Surrogate-model predictions

Ti (10-10) on a RbHoS2 (10-14) substrate
functional: ML-predicted r²SCAN+rVV10
remark: this method failed a lab check: work of separation
work of separation: 1.69 J/m²

O-terminated delafossite-type PdCoO2 (0001) covered by Os (0001)
functional: ML-predicted r²SCAN+rVV10
remark: this method has passed no lab check, and failed one on pairs that react
work of separation: 3.36 J/m²

MoN (11-20) on a PtCoO2 (0001) substrate
functional: ML-predicted r²SCAN+rVV10
work of separation: 5.33 J/m²

PtGe2 (110) on a NaN3 (01-12) substrate
functional: ML-predicted r²SCAN+rVV10
remark: this method failed a lab check: work of separation
work of separation: 0.32 J/m²

F-43m GaSb(100) on R-3m KPrS2(10-14)
functional: ML-predicted r²SCAN+rVV10
work of separation: 0.62 J/m²

cubic HfO2 (110) on a Ba3MgNb2O9 (11-20) substrate
functional: ML-predicted r²SCAN+rVV10
work of separation: 1.71 J/m²

Pm-3m ThRh3(111) on Pnnm RuP2(010)
functional: ML-predicted r²SCAN+rVV10
remark: this method failed a lab check: work of separation
work of separation: 4.23 J/m²

BaS (100) on a CuPN2 (101) substrate
functional: ML-predicted r²SCAN+rVV10
work of separation: 1.78 J/m²